Estimated by a model fitted to DFT

Calculations on the Co₂AlSi₂(112̄0)/Ta(110) interface with ML-r2SCAN+rVV10 yield a work of interfacial separation of 4.77 J m-2.
Calculations on the PtIn₂(110)/Se(101̄0) interface with ML-r2SCAN+rVV10 (remark: this method failed a lab check: work of separation) yield a work of interfacial separation of 0.96 J m-2.
Calculations on P63/mmc Ti3Al(0001) on F-43m NiMnSb(100) with ML-r2SCAN+rVV10 yield a work of interfacial separation of 3.76 J m-2.
With ML-r2SCAN+rVV10, we obtain for the CaAg(010)/LaZn(111) interface a work of interfacial separation of 1.43 J m-2.
Calculations on Pm-3m TbZn(111) on I4/mcm CuAl2(110) with ML-r2SCAN+rVV10 yield a work of interfacial separation of 2.89 J m-2.
With ML-r2SCAN+rVV10, we obtain for the AlB₂(101̄2)/PrMg(100) interface a work of interfacial separation of 3.17 J m-2.
With ML-r2SCAN+rVV10, we obtain for the NbAs₂(201̄)/AuBr(001) interface (remark: this method failed a lab check: work of separation) a work of interfacial separation of 0.3 J m-2.
With ML-r2SCAN+rVV10, we obtain for Immm LiC(011) on I4/mmm Ba2HfS4(001) a work of interfacial separation of 0.48 J m-2.
With ML-r2SCAN+rVV10, we obtain for I4/mcm Zr2Ni(101) on P-3m1 Sc2C(01-11) a work of interfacial separation of 2.59 J m-2.
Calculations on the CaZrO₃(010)/rhombohedral BaTiO₃(112̄0) interface with ML-r2SCAN+rVV10 yield a work of interfacial separation of 1.41 J m-2.
Calculations on the Cu₃Au(111)/ScNiBi(100) interface with ML-r2SCAN+rVV10 (remark: this method failed a lab check: work of separation) yield a work of interfacial separation of 2.11 J m-2.
With ML-r2SCAN+rVV10, we obtain for P42/mnm GeO2(100) on P4/nmm SrHCl(001) a work of interfacial separation of 0.29 J m-2.
With ML-r2SCAN+rVV10, we obtain for the Al(100)/MgAl₂O₄(100) interface (remark: this method failed a lab check: work of separation) a work of interfacial separation of 1.85 J m-2.
Calculations on Fm-3m ScB12(111) on P-6m2 WN(0001) with ML-r2SCAN+rVV10 yield a work of interfacial separation of 7.06 J m-2.
Calculations on Fm-3m Co2FeAl(111) on I4/mcm Fe2B(101) with ML-r2SCAN+rVV10 yield a work of interfacial separation of 3.98 J m-2.
With ML-r2SCAN+rVV10, we obtain for the MgTe(112̄0)/Cu₂ZnSnS₄(001) interface a work of interfacial separation of 0.82 J m-2.
Calculations on the NbAs(001)/FePt(001) interface with ML-r2SCAN+rVV10 yield a work of interfacial separation of 4.45 J m-2.
With ML-r2SCAN+rVV10, we obtain for Pnma MoGe2(101) on Pmc21 AlInN2(010) [wurtzite (10-10)] (remark: this method failed a lab check: work of separation) a work of interfacial separation of 2.81 J m-2.
With ML-r2SCAN+rVV10, we obtain for Cmcm ZrTe5(021) on P-4m2 HgCdTe2(100) [zincblende (110)] (remark: this method failed a lab check: work of separation) a work of interfacial separation of 0.2 J m-2.
With ML-r2SCAN+rVV10, we obtain for the Hf₃AlN(021)/TiH₂(101) interface a work of interfacial separation of 2.96 J m-2.
Calculations on the YIr₂(111)/TaSi₂(0001) interface with ML-r2SCAN+rVV10 yield a work of interfacial separation of 4.03 J m-2.
Calculations on the Pd₂B(010)/Ti(101̄0) interface with ML-r2SCAN+rVV10 yield a work of interfacial separation of 4.18 J m-2.
With ML-r2SCAN+rVV10, we obtain for the Zr₅Ge₃(101̄0)/Hf₃AlN(001) interface a work of interfacial separation of 3.06 J m-2.
Calculations on the TaN(101̄1) (P6̄2m)/YGe(010) interface with ML-r2SCAN+rVV10 yield a work of interfacial separation of 2.52 J m-2.